# Predictions of a model fitted to DFT for real and hypothetical materials (not simulated directly)

- C16H16O5S [P-1]: ML-r2SCAN+rVV10 mean electron mass 8 m_e
- Cu with Br in solid solution (650 K): ML-r²SCAN free energy of segregation to grain boundaries -1.1 eV